Surrogate-model predictions

[ML-predicted r2SCAN+rVV10] orthorhombic Co2Si (001)/orthorhombic CoGe2 (111): work of separation = 3.2 J/m²
[ML-predicted r2SCAN+rVV10] cubic RuAl (100)/fcc Rh (100): work of separation = 4.88 J/m²
[ML-predicted r2SCAN+rVV10] P4132 Ta3Al2C(110) on P-4m2 AlInP2(100) [zincblende (110)] (remark: this method failed a lab check: work of separation): work of separation = 2.33 J/m²
[ML-predicted r2SCAN+rVV10] trigonal Sb2Te (0001)/cubic YMg (100): work of separation = 2.93 J/m²
[ML-predicted r2SCAN+rVV10] Fm-3m TaC(100) on Pbam Pb3O4(100) (remark: this method failed a lab check: work of separation): work of separation = 2.33 J/m²
[ML-predicted r2SCAN+rVV10] P-3m1 SiTe2(0001) on Pnma GdAlO3(110) (remark: this method failed a lab check: work of separation): work of separation = 0.4 J/m²
[ML-predicted r2SCAN+rVV10] A15 Cr3Si (110)/cubic GaP (110) (remark: this method failed a lab check: work of separation): work of separation = 3.61 J/m²
[ML-predicted r2SCAN+rVV10] cubic ErSb (100)/cubic GaN (100) (remark: this method failed a lab check: work of separation): work of separation = 2.67 J/m²
[ML-predicted r2SCAN+rVV10] Fm-3m Ir2P(100) on F-43m AlAs(110) (remark: this method failed a lab check: work of separation): work of separation = 3.45 J/m²
[ML-predicted r2SCAN+rVV10] cubic CoAl (110)/L12 HfIr3 (111): work of separation = 4.75 J/m²
[ML-predicted r2SCAN+rVV10] NaCl (110) covered by W (110) (remark: this method failed a lab check: a work of adhesion's change between two substrates): work of separation = 0.64 J/m²
[ML-predicted r2SCAN+rVV10] B27-TiB (001)/emplectite BiCuS2 (001) (remark: this method failed a lab check: work of separation): work of separation = 3.28 J/m²
[ML-predicted r2SCAN+rVV10] Pbam Y4C5(010) on Pnnm FeP2(010) (remark: this method failed a lab check: work of separation): work of separation = 1.96 J/m²
[ML-predicted r2SCAN+rVV10] C15 HfMo2 (110)/antifluorite Ir2P (110): work of separation = 5.32 J/m²
[ML-predicted r2SCAN+rVV10] B-terminated TaB2 (0001) covered by Ir (001) (remark: this method has passed no lab check, and failed one on pairs that react): work of separation = 4.86 J/m²
[ML-predicted r2SCAN+rVV10] orthorhombic AuSn4 (110)/tetragonal BaNb4O6 (001): work of separation = 0.76 J/m²